Estimates from a network trained on simulations for possibly hypothetical materials (not calculations).

Vacancy-mediated calcium self-diffusion in Lu2CaO4 (No. 63) (ion charge: 2, path: the easiest) was studied in ML-HSE06 on a learned potential's paths, where its E_m equals 1.11 eV. Vacancy-mediated lanthanum self-diffusion in Pb2La2O7 (No. 227) (ion charge: 3, path: the easiest) was studied in ML-r2SCAN on a learned potential's paths, where its E_m equals 2.55 eV. Vacancy-mediated zinc self-diffusion in Zn11Mn4 (No. 2) (path: the easiest) was studied in ML-r2SCAN on a learned potential's paths, where its E_m equals 0.42 eV. Within ML-r2SCAN on a learned potential's paths, Cl migration by the vacancy mechanism in ScMoO4Cl (C2/m) (charge: -1, path: the easiest) is found to have an E_m of 1.08 eV. Diffusion of interstitial cadmium in CdHg2S3 (No. 9) (ion charge: 2, path: the easiest) was studied in ML-r2SCAN+rVV10 on a learned potential's paths, where its E_m equals 0.37 eV. Within ML-r2SCAN on a learned potential's paths, Ba migration by the vacancy mechanism in Ba3GeO (Pm-3m) (charge: 2, path: the easiest) is found to have an E_m of 0.54 eV. Within ML-r2SCAN on a learned potential's paths, Sn migration by the interstitial mechanism in LaNi5Sn2 (Immm) (path: the easiest) is found to have an E_m of 0.54 eV. Vacancy-mediated magnesium self-diffusion in CdMgO2 (No. 26) (ion charge: 2, path: the easiest) was studied in ML-HSE06 on a learned potential's paths, where its E_m equals 1.59 eV. Within ML-HSE06 on a learned potential's paths, diffusion of interstitial fluorine in Zn2Ba2OTe2F2 (No. 139) (ion charge: -1, path: the easiest) is found to have an E_m of 0.28 eV. Vacancy-mediated calcium self-diffusion in Ca4OBr6 (No. 186) (ion charge: 2, path: the easiest) was studied in ML-HSE06 on a learned potential's paths, where its E_m equals 0.97 eV. Diffusion of interstitial zinc in CdZn2Mg6Ba3S12 (No. 2) (ion charge: 2, path: the easiest) was studied in ML-HSE06 on a learned potential's paths, where its E_m equals 0.72 eV. Diffusion of interstitial sulfur in Sn3S5 (No. 63) (path: the easiest) was studied in ML-r2SCAN on a learned potential's paths, where its E_m equals 0.73 eV. Vacancy-mediated germanium self-diffusion in Sr3Ge5 (No. 63) (path: the easiest) was studied in ML-r2SCAN on a learned potential's paths, where its E_m equals 1.25 eV. Within ML-r2SCAN+rVV10 on a learned potential's paths, vacancy-mediated selenium self-diffusion in ZrMgSe3 (No. 161) (ion charge: -2, path: the easiest) is found to have an E_m of 1.17 eV. Within ML-HSE06 on a learned potential's paths, vacancy-mediated oxygen self-diffusion in calcium metaniobate (No. 164) (ion charge: -2, path: the easiest) is found to have an E_m of 0.71 eV. Be migration by the vacancy mechanism in BeN2 (P21/c) (charge: 2, path: the easiest) was studied in ML-r2SCAN on a learned potential's paths, where its E_m equals 2.05 eV.